Within ML-r2SCAN with HSE06 band edges, ScB₂ in contact with CdS (0001) (remark: this method failed a lab check) is found to have a barrier height Φ_Bn of -0.13 eV.
W₂B in contact with O-terminated diamond (001) was studied in ML-r2SCAN with HSE06 band edges (remark: this method failed a lab check), where its barrier height Φ_Bn equals 3.02 eV.
TiS in contact with Ge (111) was studied in ML-r2SCAN with HSE06 band edges (remark: this method failed a lab check), where its barrier height Φ_Bn equals 0.55 eV.
Zn in contact with GaN (101̄0) was studied in ML-r2SCAN with HSE06 band edges (remark: this method failed a lab check), where its barrier height Φ_Bn equals 1.08 eV.